Properties predicted by machine learning for real and hypothetical materials (not calculations):

With ML-HSE06 with spin–orbit coupling, we obtain for GaAs/In0.0625Ga0.9375As on InP(001) (remark: this method failed a lab check) a VBO (GaAs relative to In0.0625Ga0.9375As) of 0.0 eV.
With ML-HSE06 with spin–orbit coupling, we obtain for Al0.1875Ga0.8125N/Cd0.0625Zn0.9375O, strained to ZnO (10−10) (remark: this method failed a lab check) a VBO (Al0.1875Ga0.8125N relative to Cd0.0625Zn0.9375O) of -0.1 eV.
With ML-HSE06 with spin–orbit coupling, we obtain for In0.1875Al0.125Ga0.6875As/GaAs, strained to GaAs (110) (remark: this method failed a lab check) a VBO (In0.1875Al0.125Ga0.6875As relative to GaAs) of 0.0 eV.
With ML-HSE06 with spin–orbit coupling, we obtain for GaAs0.75P0.25/In0.625Ga0.375As0.5P0.5, strained to InP (001) (remark: this method failed a lab check) a VBO (GaAs0.75P0.25 relative to In0.625Ga0.375As0.5P0.5) of 0.3 eV.
Calculations on GaAs0.75Sb0.25/Al0.5Ga0.5As0.9375Sb0.0625, strained to GaP (001) with ML-HSE06 with spin–orbit coupling (remark: this method failed a lab check) yield a VBO (GaAs0.75Sb0.25 relative to Al0.5Ga0.5As0.9375Sb0.0625) of 0.6 eV.
With ML-HSE06 with spin–orbit coupling, we obtain for CdSe/Al0.625Ga0.375Sb, strained to InAs (001) (remark: this method failed a lab check) a VBO (CdSe relative to Al0.625Ga0.375Sb) of -1.3 eV.
Calculations on Si0.0625Ge0.9375/Si, strained to Si0.875Ge0.125 (110) with ML-HSE06 with spin–orbit coupling (remark: this method failed a lab check) yield a VBO (Si0.0625Ge0.9375 relative to Si) of 1.0 eV.
With ML-HSE06 with spin–orbit coupling, we obtain for In0.125Al0.3125Ga0.5625As/AlAs0.625P0.375, strained to GaAs (001) (remark: this method failed a lab check) a VBO (In0.125Al0.3125Ga0.5625As relative to AlAs0.625P0.375) of 0.6 eV.
Calculations on AlAs0.6875Sb0.3125/GaSb0.375P0.625, strained to InP (110) with ML-HSE06 with spin–orbit coupling (remark: this method failed a lab check) yield a VBO (AlAs0.6875Sb0.3125 relative to GaSb0.375P0.625) of -0.4 eV.
With ML-HSE06 with spin–orbit coupling, we obtain for GaAs/GaAs, strained to GaAs (001) (remark: this method failed a lab check) a VBO (first layer relative to the second layer) of 0.0 eV.
Calculations on In0.1875Al0.25Ga0.5625As/InAs0.875Sb0.125, strained to InP (001) with ML-HSE06 with spin–orbit coupling (remark: this method failed a lab check) yield a VBO (In0.1875Al0.25Ga0.5625As relative to InAs0.875Sb0.125) of -0.4 eV.
With ML-HSE06 with spin–orbit coupling, we obtain for Si0.5Ge0.5/Si0.9375Sn0.0625 on Ge(001) (remark: this method failed a lab check) a VBO (Si0.5Ge0.5 relative to Si0.9375Sn0.0625) of 0.2 eV.
With ML-HSE06 with spin–orbit coupling, we obtain for Al0.125Ga0.875As/In0.1875Al0.0625Ga0.75P, strained to In0.5Al0.5As (001) (remark: this method failed a lab check) a VBO (Al0.125Ga0.875As relative to In0.1875Al0.0625Ga0.75P) of 0.2 eV.
Calculations on InAs0.625P0.375/Hg0.3125Cd0.5Mg0.1875S0.875Se0.125, strained to InP (001) with ML-HSE06 with spin–orbit coupling (remark: this method failed a lab check) yield a VBO (InAs0.625P0.375 relative to Hg0.3125Cd0.5Mg0.1875S0.875Se0.125) of 1.0 eV.
Calculations on In0.625Al0.375P/In0.3125Al0.1875Ga0.5P on GaAs(001) with ML-HSE06 with spin–orbit coupling (remark: this method failed a lab check) yield a VBO (In0.625Al0.375P relative to In0.3125Al0.1875Ga0.5P) of -0.1 eV.
With ML-HSE06 with spin–orbit coupling, we obtain for In0.0625Al0.5Ga0.4375As/AlAs0.8125P0.1875, strained to GaAs (001) (remark: this method failed a lab check) a VBO (In0.0625Al0.5Ga0.4375As relative to AlAs0.8125P0.1875) of 0.4 eV.